Machine-learning estimates, not calculations

ML-r²SCAN+rVV10 run on Ni(001)/orthorhombic perovskite-structured LaScO3(001) (remark: this method failed a lab check: a work of adhesion's change between two substrates) finished: W_sep = 1.84 J/m²
ML-r²SCAN+rVV10 run on WB(001) grown on Ta4N5(001) finished: W_sep = 3.35 J/m²
ML-r²SCAN+rVV10 run on Fd-3m LaRh2(111) on Fm-3m Ag(100) finished: W_sep = 2.1 J/m²
ML-r²SCAN+rVV10 run on P42/mnm V8N(100) on Fm-3m MgO(100) (remark: this method failed a lab check: work of separation) finished: W_sep = 1.56 J/m²
ML-r²SCAN+rVV10 run on Zn(0001) on ZrO2-ended BaZrO3(001) (cubic perovskite structure) (remark: this method failed a lab check: a work of adhesion's change between two substrates) finished: W_sep = 0.74 J/m²
ML-r²SCAN+rVV10 run on Ti8C5(0001) grown on CrGeTe3(0001) (remark: this method failed a lab check: work of separation) finished: W_sep = 2.53 J/m²
ML-r²SCAN+rVV10 run on Pt3Si(10-1) grown on Ca3PN(110) (remark: this method failed a lab check: work of separation) finished: W_sep = 1.81 J/m²
ML-r²SCAN+rVV10 run on Fm-3m ScS(100) on R-3c GaF3(10-14) (remark: this method failed a lab check: work of separation) finished: W_sep = 1.73 J/m²
ML-r²SCAN+rVV10 run on NiAl(110) on Al-ended Ta2AlC(0001) (211 MAX structure) (remark: this method has passed no lab check, and failed one on pairs that react) finished: W_sep = 3.12 J/m²
ML-r²SCAN+rVV10 run on LaNi2(100) grown on WTe2(001) finished: W_sep = 1.15 J/m²
ML-r²SCAN+rVV10 run on monoclinic MoO2(010) grown on Ti5Al2C3(0001) finished: W_sep = 4.05 J/m²
ML-r²SCAN+rVV10 run on Fm-3m Pd(110) on Pm-3n Nb3Sn(110) finished: W_sep = 5.6 J/m²
ML-r²SCAN+rVV10 run on TiIr3(100) grown on ThSe(100) finished: W_sep = 3.26 J/m²
ML-r²SCAN+rVV10 run on PrMg(100) grown on Mo3Ge(100) finished: W_sep = 3.05 J/m²
ML-r²SCAN+rVV10 run on Nb3Te(110) grown on Bi4Si3O12(110) (remark: this method failed a lab check: work of separation) finished: W_sep = 2.69 J/m²
ML-r²SCAN+rVV10 run on TiO2(101) [I4_1/amd] grown on GeS(100) finished: W_sep = 0.34 J/m²
ML-r²SCAN+rVV10 run on Cd(0001)/rutile-structured IrO2(101) (remark: this method has passed no lab check, and failed one on pairs that react) finished: W_sep = 1.7 J/m²
ML-r²SCAN+rVV10 run on PtCoO2(0001) grown on Mo2B(101) finished: W_sep = 6.03 J/m²
ML-r²SCAN+rVV10 run on P4/mmm Ba2Nb5O9(001) on I-4 Ni3P(110) finished: W_sep = 1.58 J/m²
ML-r²SCAN+rVV10 run on Mg(0001)/MnP-structured NiSi(111) (remark: this method has passed no lab check, and failed one on pairs that react) finished: W_sep = 2.29 J/m²
ML-r²SCAN+rVV10 run on PrHg(110) grown on KHoS2(0001) (remark: this method failed a lab check: work of separation) finished: W_sep = 0.24 J/m²
ML-r²SCAN+rVV10 run on Ba(110)/ZrO2(210) (polar orthorhombic hafnia type) (remark: this method failed a lab check: a work of adhesion's change between two substrates) finished: W_sep = 1.26 J/m²
ML-r²SCAN+rVV10 run on CoSi(100) grown on CoSn(10-10) finished: W_sep = 2.75 J/m²
ML-r²SCAN+rVV10 run on F-43m ErAuSn(110) on Fm-3m CaF2(110) finished: W_sep = 0.96 J/m²
ML-r²SCAN+rVV10 run on NbB(010) grown on V2AlC(0001) finished: W_sep = 4.76 J/m²
ML-r²SCAN+rVV10 run on Sr3SiO(010) grown on LiOH(001) finished: W_sep = 0.67 J/m²
ML-r²SCAN+rVV10 run on Fm-3m YP(100) on P4132 Ta3Al2C(110) finished: W_sep = 2.12 J/m²
ML-r²SCAN+rVV10 run on P4/nmm TaMoN(001) on Pm-3m FeNi3(100) finished: W_sep = 2.88 J/m²
ML-r²SCAN+rVV10 run on TaIrTe4(001) grown on Ta4AlC3(0001) finished: W_sep = 1.55 J/m²
ML-r²SCAN+rVV10 run on Mo3Si(100) grown on V3B4(001) finished: W_sep = 5.05 J/m²
ML-r²SCAN+rVV10 run on K(110)/B-terminated aluminium diboride-structured ZrB2(0001) (remark: this method has passed no lab check, and failed one on pairs that react) finished: W_sep = 2.07 J/m²
ML-r²SCAN+rVV10 run on Ti5Si3(10-11) grown on Lu2Si2O7(010) (remark: this method failed a lab check: work of separation) finished: W_sep = 2.44 J/m²